Surrogate-model predictions

Ca2AsI(10-11) grown on Ca2PI(0001) by estimated r²SCAN+rVV10 → interface separation energy 0.34 J m⁻²
film of Sr(111) on BeO(10−10) (wurtzite type) by estimated r²SCAN+rVV10 (remark: this method failed a lab check: a work of adhesion's change between two substrates) → work of interfacial separation per unit area 0.51 J m⁻²
InN(11-20) grown on OsP2(101) by estimated r²SCAN+rVV10 → interface separation energy 2.91 J m⁻²
Ca(100) grown on Cr5B3(001) by estimated r²SCAN+rVV10 → interface separation energy 2.85 J m⁻²